{"formula": "LaS(100) deposited on RuO₂(110), coincidence cell 2", "xc": "ML-r2SCAN+rVV10", "remark": "this method failed a lab check", "work of separation W_sep [J/m²]": 3.10}
{"formula": "BAs(111)A deposited on MgNb₂O₆(010)", "xc": "ML-r2SCAN+rVV10", "remark": "this method failed a lab check", "work of separation W_sep [J/m²]": 1.74}
{"formula": "TaAs(001) deposited on MgIn₂S₄(100)", "xc": "ML-r2SCAN+rVV10", "remark": "this method failed a lab check", "work of separation W_sep [J/m²]": 2.74}
{"formula": "Ni₃P(110) deposited on RbAlF₄(001)", "xc": "ML-r2SCAN+rVV10", "remark": "this method failed a lab check", "work of separation W_sep [J/m²]": 0.21}
{"formula": "V(110) deposited on CoGa(111)", "xc": "ML-r2SCAN+rVV10", "remark": "this method failed a lab check", "work of separation W_sep [J/m²]": 5.15}
{"formula": "Cu(100) deposited on LaYO₃(001)", "xc": "ML-r2SCAN+rVV10", "remark": "this method failed a lab check", "work of separation W_sep [J/m²]": 1.40}
{"formula": "Mo(110) deposited on BaCu₂O₂(001)", "xc": "ML-r2SCAN+rVV10", "remark": "this method failed a lab check", "work of separation W_sep [J/m²]": 2.05}
{"formula": "Hf₃Te₂(001) deposited on B₆O(0001)", "xc": "ML-r2SCAN+rVV10", "remark": "this method failed a lab check", "work of separation W_sep [J/m²]": 0.84}